Machine-learning estimates, not calculations

tetragonal Ba$_{2}$ZnN$_{2}$ (101) with a trigonal Hf$_{2}$N$_{2}$S (0001) overlayer
functional: estimated r2SCAN+rVV10
work of separation per unit area: 0.64 J/m^2

P-4m2 Ga2AsP(112) [zincblende (110)] on F-43m AgI(110)
functional: estimated r2SCAN+rVV10
work of separation per unit area: 0.55 J/m^2

hexagonal Re (0001) with a tetragonal PdHg (101) overlayer
functional: estimated r2SCAN+rVV10
work of separation per unit area: 3.19 J/m^2

tetragonal InGaAs$_{2}$ (100) [zincblende (110)] with a hexagonal NiSb (10$\bar{1}$1) overlayer
functional: estimated r2SCAN+rVV10
remark: this method failed a lab check: work of separation
work of separation per unit area: 1.39 J/m^2

tetragonal HfH$_{2}$ (101) with a tetragonal V$_{3}$B$_{2}$ (110) overlayer
functional: estimated r2SCAN+rVV10
work of separation per unit area: 3.63 J/m^2

Pm-3m LaZn(110) on Fm-3m Co(100)
functional: estimated r2SCAN+rVV10
work of separation per unit area: 3.06 J/m^2

orthorhombic MoO$_{3}$ (100) with an orthorhombic YScO$_{3}$ (100) overlayer
functional: estimated r2SCAN+rVV10
work of separation per unit area: 0.56 J/m^2

Fd-3m ZrW2(110) on Pnma LaGaO3(001)
functional: estimated r2SCAN+rVV10
remark: this method failed a lab check: work of separation
work of separation per unit area: 3.11 J/m^2

Fm-3m Al(100) on Pm-3m Rb3AuO(100)
functional: estimated r2SCAN+rVV10
remark: this method failed a lab check: work of separation
work of separation per unit area: 0.94 J/m^2

Re(0001) on Ti-ended Ti2AlC(0001) (211 MAX structure)
functional: estimated r2SCAN+rVV10
remark: this method has passed no lab check, and failed one on pairs that react
interface separation energy: 5.29 J/m^2

hexagonal Be (10$\bar{1}$1) with a cubic ZrN (100) overlayer
functional: estimated r2SCAN+rVV10
work of separation per unit area: 2.06 J/m^2

cubic ZrMo$_{2}$ (100) with a cubic HoTl (110) overlayer
functional: estimated r2SCAN+rVV10
work of separation per unit area: 3.18 J/m^2

Ag (001) on fluorite-structured BaF$_{2}$ (110)
functional: estimated r2SCAN+rVV10
remark: this method failed a lab check: a work of adhesion's change between two substrates
interface separation energy: 0.37 J/m^2

cubic LaN (100) with a rhombohedral Ba$_{2}$BiSbO$_{6}$ (01$\bar{1}$2) overlayer
functional: estimated r2SCAN+rVV10
work of separation per unit area: 0.62 J/m^2

tetragonal OsAl$_{2}$ (101) with a trigonal Li$_{2}$CeN$_{2}$ (0001) overlayer
functional: estimated r2SCAN+rVV10
work of separation per unit area: 1.79 J/m^2

Al (111) on N-terminated ε-Fe2N-structured Ta$_{2}$N ($\bar{1}$2$\bar{1}$1)
functional: estimated r2SCAN+rVV10
remark: this method has passed no lab check, and failed one on pairs that react
interface separation energy: 2.61 J/m^2

orthorhombic RuGa$_{2}$ (010) with an orthorhombic SrCaGe (100) overlayer
functional: estimated r2SCAN+rVV10
work of separation per unit area: 1.7 J/m^2

orthorhombic Ca$_{3}$SiO (001) with a tetragonal SnO$_{2}$ (100) overlayer
functional: estimated r2SCAN+rVV10
work of separation per unit area: 2.19 J/m^2

monoclinic Sr$_{2}$Ru$_{3}$O$_{10}$ (10$\bar{1}$) with an orthorhombic PtGe (001) overlayer
functional: estimated r2SCAN+rVV10
work of separation per unit area: 2.07 J/m^2

cubic Si (100) with a cubic V (110) overlayer
functional: estimated r2SCAN+rVV10
remark: this method failed a lab check: work of separation
work of separation per unit area: 3.48 J/m^2

cubic InTe (111) with a cubic Cr (110) overlayer
functional: estimated r2SCAN+rVV10
work of separation per unit area: 2.02 J/m^2

R-3c InF3(0001) on R-3c RhF3(0001)
functional: estimated r2SCAN+rVV10
work of separation per unit area: 2.36 J/m^2

rhombohedral CaCN$_{2}$ (11$\bar{2}$0) with an orthorhombic Gd$_{3}$NbO$_{7}$ (111) overlayer
functional: estimated r2SCAN+rVV10
work of separation per unit area: 1.72 J/m^2

Ru (0001) on Al-terminated 211 MAX-structured Nb$_{2}$AlC (0001)
functional: estimated r2SCAN+rVV10
remark: this method has passed no lab check, and failed one on pairs that react
interface separation energy: 4.79 J/m^2

tetragonal Ca$_{4}$Bi$_{2}$O (001) with a tetragonal MgTa$_{2}$O$_{6}$ (100) overlayer
functional: estimated r2SCAN+rVV10
work of separation per unit area: 0.95 J/m^2

Sr (001) on rutile-structured SnO$_{2}$ (110)
functional: estimated r2SCAN+rVV10
remark: this method failed a lab check: a work of adhesion's change between two substrates
interface separation energy: 2.49 J/m^2

Fd-3m LuRh2(110) on Pm-3m Sc3InN(100)
functional: estimated r2SCAN+rVV10
work of separation per unit area: 3.71 J/m^2

cubic Co$_{2}$MnGa (110) with a cubic Fe$_{3}$Al (110) overlayer
functional: estimated r2SCAN+rVV10
work of separation per unit area: 5.32 J/m^2

tetragonal Nb$_{5}$Te$_{4}$ (110) with a cubic TmMg (100) overlayer
functional: estimated r2SCAN+rVV10
work of separation per unit area: 1.88 J/m^2

P-3m1 HfTe2(0001) on I4/mmm Ba2ZnN2(101)
functional: estimated r2SCAN+rVV10
remark: this method failed a lab check: work of separation
work of separation per unit area: 0.55 J/m^2

P63/mcm Zr5Si3(10-11) on P63/mcm Sc5Ge3(10-11)
functional: estimated r2SCAN+rVV10
work of separation per unit area: 2.96 J/m^2

cubic BaMoO$_{3}$ (111) with a cubic Co (111) overlayer
functional: estimated r2SCAN+rVV10
work of separation per unit area: 3.14 J/m^2